Estimates, from a fitted model

For each compound: ML-estimated atomic volume Ω [Å³]; ML-estimated thermal conductivity λ [W m⁻¹ K⁻¹]; ML-estimated θ_D [kelvin]
As3Eu3NbO: 24.4 1.74 220
Er1 Rb1 Te3 Zn1: 33.7 0.91 160
cesium tetragermanate: 15.53 2.62 360
Eu5GeCl6O4: 21.7 1.62 240
Rb2RuO3: 18.42 1.72 230
C4 Co1 Hg1 O4 S4: 19.66 2.02 200
BH4C3FN2: 10.19 2.36 320
K7 Na1 O16 S4: 15.10 1.30 350
Dy5 Ge4 Pt2: 21.6 5.7 290
Cd1 Pd2: 15.93 78 250
Br10 Nd6 Rh1: 33.0 0.63 160
Al1 Cu1 F4: 11.82 2.08 430
B2 Cl1 O4 Sm1: 13.01 3.51 430
Co2Zn3Ge: 13.50 22.2 380
C6 Cl17 La12: 24.9 2.93 230
Co1 H6 K2 P2 Se8 [C2/m, monoclinic]: 20.9 0.98 180